Estimates for ideal, clean interfaces

## TaN-ended ε-Fe2N-structured Ta2N(10−11)–Sn(100) interface
ML-predicted r2SCAN+rVV10 results
remark: this method has passed no lab check, and failed one on pairs that react
work of separation (WoS): 1.89 J/m2

## TmTl(100)/fcc Co(111) junction
ML-predicted r2SCAN+rVV10 results
work of interfacial separation: 3.37 J/m2